At the ML-r²SCAN level, monoclinic RuAu₂Ba₆ (P2₁/c, no. 14) shows a net magnetic moment μ of 0.047 μB/atom.
At the ML-r²SCAN level, Ni3In4 (Fd-3m) shows an unscreened plasma energy of the conduction electrons of 4.45 eV.
According to ML-r²SCAN, trigonal Ga₂GeF₈ (P3m1, no. 156) (at 300 kelvin) has a lattice contribution to the thermal conductivity with 100 nm grains of 1.42 W/mK.
According to ML-r2SCAN+rVV10, Y2RhSb (P21/m) has a lateral contraction ratio ν of 0.305.
At the ML-r2SCAN+U shifted to the HSE06 gap level, tetragonal NpFeBa₂O₆ (I4/mmm, no. 139) shows an ideal solar cell efficiency for a 0.5 μm thick absorber with direct absorption only of 6.2 %.
At the ML-r2SCAN+rVV10 level, tetragonal Ba₂SrGe₄Bi₁₅ (P4₂/nnm, no. 134) shows an unscreened plasma energy of the conduction electrons of 3.77 eV.
According to ML-r²SCAN, cubic TiSr₆Te₈ (Fm-3m, no. 225) has a vibrational free energy at 1000 K of -521 meV/atom.
According to ML-r²SCAN, rhombohedral Al₄LaFe₄Ti (R3m, no. 160) has a spin polarization ratio at the Fermi energy (absolute value) of 5.3 %.